Machine-learning estimates, not calculations

| compound | functional | remark | ideal work of separation [J m-2] |
|---|---|---|---|
| I-4 Ni3P(100) on I4/mmm K2HgO2(001) | ML-r2SCAN+rVV10 | this method failed a lab check: work of separation | 0.5 |
| P6422 TaSi2(0001) on Fm-3m Co2MnGe(111) | ML-r2SCAN+rVV10 | - | 4.7 |
| LaNi₂(110) (Fd3̄m)/Pd₁₆S₇(110) (I4̄3m) stack | ML-r2SCAN+rVV10 | - | 3.5 |
| TiIr₃(100) (Pm3̄m)/Au(100) (Fm3̄m) stack | ML-r2SCAN+rVV10 | - | 4.1 |
| Nb₃Te(100) (Pm3̄n)/Au(110) (Fm3̄m) stack | ML-r2SCAN+rVV10 | - | 3.4 |
| Ti₂AlC(0001) (P6₃/mmc)/Rb₂CaH₄(001) (I4/mmm) stack | ML-r2SCAN+rVV10 | this method failed a lab check: work of separation | 1 |
| TiB₂(101̄1) (P6/mmm)/Cs₂GeF₆(111) (Fm3̄m) stack | ML-r2SCAN+rVV10 | this method failed a lab check: work of separation | 0.6 |
| P63/mmc MnAs(10-11) on R3m MoS2(0001) | ML-r2SCAN+rVV10 | this method failed a lab check: work of separation | 0.6 |
| Nb₂B₃(010) (Cmcm)/YPt₃(100) (Pm3̄m) stack | ML-r2SCAN+rVV10 | - | 5 |
| Hf₅Al₃N(101̄0) (P6₃/mcm)/Hf₃Te₂(001) (I4/mmm) stack | ML-r2SCAN+rVV10 | - | 0.9 |
| P-6m2 MoP(10-10) on Fm-3m NaCl(100) | ML-r2SCAN+rVV10 | this method failed a lab check: work of separation | 0.3 |
| ZrRu(110) (Pm3̄m)/PdSi(111) (Pnma) stack | ML-r2SCAN+rVV10 | - | 3.9 |